Calculated results with some random noise added

We ran approximate r2SCAN on vacancy-assisted Ru on Ta sites (with V_Ta) in Ta (bcc) and found that its migration energy (in all three dimensions) is 2.23 eV.
When the B_Si substitutional defect immediately neighbouring one Li atom in an interstitial position in silicon is calculated with approximate HSE06, the defect-pair binding energy for B_Si(-1) + Li_i(+1) → B_Si–Li_i(0) is 0.28 eV.
We ran approximate HSE06 on the F_O substitutional defect immediately neighbouring one Ca atom in place of a host Ga atom in monoclinic Ga2O3 and found that its thermodynamic +1/0 level above the valence band is 0.57 eV.
We ran approximate HSE06 on Sn on C's site next to interstitial H in diamond (C) and found that its +1/0 thermodynamic level (from VBM) is 3.09 eV.
When the V_Zn-V_Zn pair in zinc-blende ZnSe (F-43m) is calculated with approximate HSE06 (remark: v_Zn–v_Zn(0) can rearrange into a lower defect; the host may rearrange around v_Zn–v_Zn(0); v_Zn–v_Zn can rearrange into a lower defect), the E(0/-2) − E_VBM is 1.1 eV.
We ran approximate HSE06 on a single H interstitial with the Y_Zr substitutional defect as its nearest neighbour in HfZrO4 (Pc) (an ordered alloy) and found that its neutral-state association energy is 4.59 eV.
When Au on interstitial sites [+1] in Y3Al5O12 (Ia-3d) (garnet) is calculated with approximate r2SCAN, the long-range migration barrier (in all three dimensions) is 0.82 eV.
When Zn_int [+2] in orthorhombic Si2N2O is calculated with approximate r2SCAN, the migration energy (along [0 0 1]) is 0.53 eV.